Hg2Nb2O7 (Pnnm, orthorhombic) by ML-HSE06 -> high-frequency dielectric constant ε_∞ 5.52
K2PdCl6 (C2/m) by ML-r2SCAN -> high-frequency dielectric constant ε_∞ 3.80